Q: What does ML-r²SCAN give for Ag<sub>20</sub>Se<sub>68</sub>Ti<sub>12</sub> glass (remark: a learned potential made the glass)?
A: The static dielectric constant is 20.3.

Task: estimate the ML-RPBE result for a (130)-oriented orthorhombic Tb<sub>3</sub>SbO<sub>7</sub> surface (space group No. 63).
Answer: ΔE_H (RPBE) -0.82 eV

Task: estimate the ML-r²SCAN result for Sr4Sb2Te (space group I-42d).
Answer: shear modulus 21.8 GPa

Task: estimate the ML-r2SCAN+rVV10 result for 63Ga<sub>2</sub>O<sub>3</sub>-31.9SiO<sub>2</sub>-5In<sub>2</sub>O<sub>3</sub> glass (mol%) (remark: a learned potential made the glass).
Answer: mass per unit volume 4.67 g/cm3

Task: estimate the ML-r2SCAN+rVV10 result for a neutral Se vacancy in Ge2SeO (space group P21/m) (Se-rich).
Answer: formation energy E<sub>f</sub> 2.58 eV

Q: What does ML-r²SCAN give for LuBiV2O8 (space group I-4m2)?
A: The bulk modulus is 137 GPa.

Task: estimate the ML-HSE06 result for C on O's site in ZnScGaO4 (space group Imma) (remark: further charges may be stable).
Answer: (+/0) charge transition level above the VBM 2.52 eV

Q: What does ML-r2SCAN+U give for tetragonal MnSnO<sub>4</sub> (space group No. 109)?
A: The effective hole mass is 1.90 mₑ.

Q: What does ML-r2SCAN+rVV10 with HSE06 band edges give for Pm-3m FeCo(110) on P-4m2 InGaAs2(100) [zincblende (110)] (remark: this method failed a lab check)?
A: The electron barrier height is -0.22 eV.

Task: estimate the ML-r2SCAN+rVV10 result for C9H7NOS2 (space group P21/c).
Answer: effective mass of electrons 4.9 mₑ

Task: estimate the ML-r²SCAN result for a (210)-oriented orthorhombic TaGe<sub>2</sub> surface (space group No. 62).
Answer: γ<sub>surf</sub> 1.40 J/m2

Q: What does ML-r2SCAN with HSE06 band edges give for a vacancy on the aluminum sublattice (V<sub>Al</sub>) in hexagonal Ca<sub>6</sub>AlN<sub>5</sub> (space group No. 193) (defect formation energy minimized over growth conditions) (remark: further charges may be stable)?
A: The energy of defect formation with the Fermi level at the gap centre is 2.47 eV.